Estimated by a model fitted to DFT

surrogate r2SCAN+rVV10 run on chalcopyrite CaGeN2 (101)/rhombohedral LaAlO3 (0001) interface finished: ideal work of separation = 2 J/m^2
surrogate r2SCAN+rVV10 run on N-terminated Ti3AlN (111) (antiperovskite type)–Cd (0001) interface (remark: this method has passed no lab check, and failed one on pairs that react) finished: ideal work of separation = 1.5 J/m^2
surrogate r2SCAN+rVV10 run on Mo-terminated Mo2B (001) (CuAl2 type)–Cu (111) interface (remark: this method has passed no lab check, and failed one on pairs that react) finished: ideal work of separation = 4 J/m^2
surrogate r2SCAN+rVV10 run on tetragonal FeF2 (110)/wurtz-stannite Cu2HgSiS4 (110) interface finished: ideal work of separation = 0.5 J/m^2
surrogate r2SCAN+rVV10 run on cubic YMg (100)/rhombohedral LaCuO3 (10-14) interface finished: ideal work of separation = 6.7 J/m^2
surrogate r2SCAN+rVV10 run on hexagonal Ta2AlC (0001)/hexagonal Ho (10-10) interface finished: ideal work of separation = 3.6 J/m^2
surrogate r2SCAN+rVV10 run on fcc Cu (110)/tetragonal CuAlS2 (110) interface (remark: this method failed a lab check: work of separation) finished: ideal work of separation = 1.6 J/m^2
surrogate r2SCAN+rVV10 run on cubic BAs (110)/cubic CdS (110) interface finished: ideal work of separation = 0.7 J/m^2
surrogate r2SCAN+rVV10 run on hexagonal Mg (0001)/NaCl-type ThGe (100) interface finished: ideal work of separation = 1.4 J/m^2
surrogate r2SCAN+rVV10 run on orthorhombic CaZrO3 (010)/rhombohedral Al4C3 (0001) interface finished: ideal work of separation = 1.5 J/m^2
surrogate r2SCAN+rVV10 run on cubic CoCr2O4 (100)/cubic GaSb (100) interface finished: ideal work of separation = 1.7 J/m^2
surrogate r2SCAN+rVV10 run on cubic Laves phase HfMo2 (100)/triclinic HfZrO4 (001) [baddeleyite (001)] interface (remark: this method failed a lab check: work of separation) finished: ideal work of separation = 3 J/m^2
surrogate r2SCAN+rVV10 run on Pm-3m LaCd(100) on I4/mmm TaNi2(112) finished: ideal work of separation = 3.4 J/m^2
surrogate r2SCAN+rVV10 run on hexagonal TiB2 (10-11)/hexagonal BaAgSb (11-20) interface (remark: this method failed a lab check: work of separation) finished: ideal work of separation = 1.6 J/m^2
surrogate r2SCAN+rVV10 run on BaSO4 (100) (baryte type)–AgMg (110) interface (remark: this method failed a lab check: a work of adhesion's change between two substrates) finished: ideal work of separation = 0.6 J/m^2
surrogate r2SCAN+rVV10 run on tetragonal W2B (101)/tetragonal Mo5Si3 (101) interface finished: ideal work of separation = 4.9 J/m^2
surrogate r2SCAN+rVV10 run on P6/mmm MgB2(10-11) on Fm-3m TiN(100) finished: ideal work of separation = 1.7 J/m^2
surrogate r2SCAN+rVV10 run on hexagonal Cd (10-11)/tetragonal PrOI (001) interface (remark: this method failed a lab check: work of separation) finished: ideal work of separation = 0.2 J/m^2
surrogate r2SCAN+rVV10 run on A15 Nb3Au (110)/hexagonal NbN (10-10) interface finished: ideal work of separation = 4.3 J/m^2
surrogate r2SCAN+rVV10 run on cubic Mo3Ga (111)/orthorhombic SrZnO2 (001) interface (remark: this method failed a lab check: work of separation) finished: ideal work of separation = 2.4 J/m^2
surrogate r2SCAN+rVV10 run on tetragonal Co2B (101)/α-Al (110) interface finished: ideal work of separation = 4.1 J/m^2
surrogate r2SCAN+rVV10 run on rhombohedral RbLuSe2 (10-14)/cubic GeTe (110) interface finished: ideal work of separation = 0.5 J/m^2
surrogate r2SCAN+rVV10 run on orthorhombic NiSi (001)/cubic LuPd (100) interface finished: ideal work of separation = 3.5 J/m^2
surrogate r2SCAN+rVV10 run on hexagonal Pt2Si3 (0001)/face-centered cubic Ni (110) interface finished: ideal work of separation = 4.4 J/m^2
surrogate r2SCAN+rVV10 run on trigonal Ti3O (0001)/cubic Cu3Au (100) interface finished: ideal work of separation = 4.4 J/m^2
surrogate r2SCAN+rVV10 run on L12 NbIr3 (110)/tetragonal Na3PaF8 (110) interface (remark: this method failed a lab check: work of separation) finished: ideal work of separation = 0.9 J/m^2
surrogate r2SCAN+rVV10 run on cubic ScSb (100)/hexagonal Mo2GaC (10-12) interface finished: ideal work of separation = 1.8 J/m^2
surrogate r2SCAN+rVV10 run on I4/mcm TiSb2(110) on P-3m1 PtSe2(0001) finished: ideal work of separation = 0.7 J/m^2
surrogate r2SCAN+rVV10 run on I4/mcm Mo2B(001) on Pnma ZrPtGe(101) finished: ideal work of separation = 4.2 J/m^2
surrogate r2SCAN+rVV10 run on Fm-3m NbN(100) on R-3c LaCuO3(10-14) finished: ideal work of separation = 4.4 J/m^2
surrogate r2SCAN+rVV10 run on cubic FeRh (100)/kesterite Cu2ZnSnS4 (100) interface (remark: this method failed a lab check: work of separation) finished: ideal work of separation = 2.5 J/m^2
surrogate r2SCAN+rVV10 run on α-Li3N (11-20)/hexagonal Sr3GaN3 (0001) interface finished: ideal work of separation = 1.4 J/m^2